Estimated by a model fitted to DFT

Pnma Ir2Si(010) on I4/mcm Cr5B3(101) was studied in estimated r2SCAN+rVV10, where its interfacial work of separation equals 5.13 J m-2.
Within estimated r2SCAN+rVV10, lead(111) on top of molybdenum disilicide (101) (remark: this method has passed no lab check, and failed one on pairs that react) is found to have an interfacial work of separation of 1.49 J m-2.
NdPt2(111) grown on ErMg(110) was studied in estimated r2SCAN+rVV10, where its interfacial work of separation equals 2.93 J m-2.
Within estimated r2SCAN+rVV10, antimony telluride (0001) grown on GST(0001) is found to have an interfacial work of separation of 0.33 J m-2.
Within estimated r2SCAN+rVV10, arsenic triselenide (010) grown on NaInSe2(10-14) is found to have an interfacial work of separation of 0.34 J m-2.